Calculated results with some random noise added

Q: What does approximate HSE06 give for the Ga_As-Zn_Ga pair in zinc-blende GaAs?
A: The binding energy (positive if they attract) (between neutral defects) is 0.6 eV.

Task: estimate the approximate HSE06 result for yttrium replacing a hafnium atom next to the oxygen vacancy in hafnon, HfSiO4.
Answer: binding energy at E_F = mid-gap 0.32 eV

Task: estimate the approximate HSE06 result for Ca at a site normally held by Hf paired with substitutional Ti on the Hf site at nearest-neighbour distance in monoclinic HfO2 (P21/c) (remark: the host may rearrange around Ca_Hf–Ti_Hf(+1); the host may rearrange around Ca_Hf–Ti_Hf(0)).
Answer: transition level above valence band (+1/0) 0.72 eV

Task: estimate the approximate HSE06 result for a nearest-neighbor pair of a Ga atom occupying an Al site and Ca substituting for Al in sapphire (Al2O3).
Answer: association energy for Ca_Al(0) + Ga_Al(0) → Ca_Al–Ga_Al(0) 0.2 eV

Task: estimate the approximate HSE06 result for a H interstitial beside the Te vacancy in zinc-blende CdTe.
Answer: binding energy (positive if they attract) (Fermi level at the conduction band's bottom) 1.21 eV

Q: What does approximate HSE06 give for a nearest-neighbor pair of a Zn vacancy and Ga on the Zn site in InGaZnO4 (P2/m) (an ordered alloy) (remark: the host may rearrange around Ga_Zn–v_Zn(+2); a lower state of Ga_Zn–v_Zn(+2) may be missing)?
A: The +2/-1 level, VBM-referenced is 0.81 eV.

Q: What does approximate HSE06 give for the P-on-Si substitution as a nearest neighbour of substitutional F on the O site in Si2N2O (Cmc21) (remark: the host may rearrange around F_O(0))?
A: The charge-neutral pair binding energy is 4.24 eV.

Task: estimate the approximate r2SCAN result for migration of interstitial La in SiC (P63mc) (4H, charge +3).
Answer: migration barrier (within the (0 0 1) plane) 2.42 eV

Q: What does approximate HSE06 give for N at a site normally held by O paired with the O monovacancy at nearest-neighbour distance in monoclinic ZrO2 (remark: N_O–v_O(+6) may not be converged)?
A: The +6/+4 ionization level above the VBM is 1.28 eV.

Q: What does approximate HSE06 give for Mg substituting for Hf and Al substituting for Hf side by side in HfZrO4 (Pc) (an ordered alloy)?
A: The binding energy with the Fermi level at the conduction band's bottom is -0.39 eV.

Q: What does approximate r2SCAN give for the +1 state of Mn_int in wurtzite AlN (remark: The lowest form's or the saddle's largest moves, in the smaller cell and then in HSE06, add up to over 0.8 Å, so HSE06's value is less sure; At the highest saddle the closed shell isn't the lowest electronic state; If the spin changes on the way, to 4 unpaired electrons, the barrier in r2SCAN could be as low as 0.92 eV; If the spin changes on the way, to 4 unpaired electrons, the barrier in HSE06 could be as low as 0.72 eV; If the spin changes on the way, to 2 unpaired electrons, the barrier in r2SCAN in the smaller cell could be as low as 1.69 eV)?
A: The rate-limiting migration barrier (within the (0 0 1) plane) is 3.23 eV.

Q: What does approximate r2SCAN give for mobile interstitial Ta [+5] in wurtzite BeO (remark: r2SCAN's barrier changed by +0.32 eV from the smaller supercell to the larger, so it may not be converged in the cell's size; In r2SCAN another form that isn't compact lies up to 0.2 eV below the one that the barrier counts from)?
A: The migration barrier (within the (0 0 1) plane) is 2.59 eV.

Q: What does approximate HSE06 give for a single S atom replacing As immediately neighbouring substitutional Sn on the In site in In0.5Ga0.5As, with In and Ga in alternate (001) planes (the real alloy is mostly random)?
A: The binding energy (positive if they attract) (between neutral defects) is -0.51 eV.

Task: estimate the approximate HSE06 result for the nearest-neighbour configuration of Fe on the Ga sublattice and the S_N substitutional defect in wurtzite GaN.
Answer: transition level above valence band (+1/0) 1.71 eV

Q: What does approximate HSE06 give for one F atom in place of a host S atom adjacent to a single P atom replacing S in molybdenite (MoS2) (P63/mmc)?
A: The E_B (neutral) is 1.18 eV.

Task: estimate the approximate r2SCAN result for F atom at an interstitial site, q = -1 in GaSb (zinc-blende).
Answer: migration barrier (in all three dimensions) 0.75 eV